| Formula | Symmetry | Case | Functional | Remark | Result |
|---|---|---|---|---|---|
| CrGe2O4 | C2/c | - | ML-r2SCAN+U | - | electron effective mass 1.47 m₀ |
| Ba7V4O17 | R-3m | - | ML-HSE | - | electronic contribution to the dielectric constant 3.45 |
| Sr2Pt3Ga5 | Ibam | pair of Pt_Ga and Ga_Pt antisite defects, charge: 0 | ML-r²SCAN | - | E_f (close antisite pair) 0.84 eV |
| ZnInAsTe | R3m | O at the As position | ML-r2SCAN+rVV10 with HSE06 band edges | further charges may be stable | donor level (0/+1) above E_v 0.96 eV |
| LaTh3Al2Sn2 | Amm2 | - | ML-GGA-PBEsol | - | predicted bandgap energy 0.00 eV |
| BaAl2S4 | P4/nbm | - | ML-r2SCAN and r2SCAN+rVV10 | - | electronic contribution to the dielectric constant 4.12 |
| LiTiNbO5 | Cmc21 | - | ML-r²SCAN | without LO-TO splitting | highest-frequency Γ mode without LO–TO splitting 904 cm⁻¹ |
| a-Ta17.4Ge7Hf6.1O69.6 | - | - | ML-r²SCAN | a learned potential made the glass | dielectric constant κ (static) 14.6 |
| CaNi2P2 | P4/nmm | - | ML-r²SCAN | - | predicted bandgap energy 0.00 eV |
| a-Zn22.2Al12.4In9.8O55.6 | - | - | ML-r²SCAN | a learned potential made the glass | dielectric constant κ (static) 12.1 |
| In0.5Ga0.5As0.9375Sb0.0625/InP interface on GaAs(001) | - | - | ML-HSE06 + spin-orbit coupling | this method failed a lab check | conduction band offset of InP with respect to In0.5Ga0.5As0.9375Sb0.0625 0.23 eV |
| AlN (0001) contacted by ScB2 | - | - | ML-r²SCAN | - | interfacial energy 1.51 J m-2 |